Calculated results with some random noise added

Crystal  Space group  Case  Functional  Remark  Result
4H-SiC  -  first-neighbour pair formed by substitutional B on the Si site and a vacancy on the Si sublattice  approximate HSE06  B_Si–v_Si(0) can rearrange into a lower defect; B_Si–v_Si can rearrange into a lower defect  location of ε(0/-1) above the valence band edge 1.27 eV
monoclinic HfO2  P21/c  Ta on the Hf sublattice with Al on the Hf sublattice as its nearest neighbour  approximate HSE06  -  +1/0 thermodynamic level (from VBM) 0.46 eV